Estimates from a network trained on simulations for real and hypothetical materials (not calculations)

crystal & theory & remark & effective work function [eV] \\
\hline
crystalline Tc3Al on amorphous SiO2 & ML-r²SCAN & a learned potential made the glass; this method failed a lab check & 4.40 \\
TiPb on amorphous HfO2 & ML-r²SCAN & a learned potential made the glass; this method failed a lab check & 3.76 \\
crystalline NbScN$_{2}$ deposited on a-SiO$_{2}$ & ML-r²SCAN & a learned potential made the glass; this method failed a lab check & 3.37 \\
largely disordered HfPt deposited on a-ZrO$_{2}$, with 4.5 interfacial O atoms per nm² & ML-r²SCAN & a learned potential made the glass; this method failed a lab check & 3.66 \\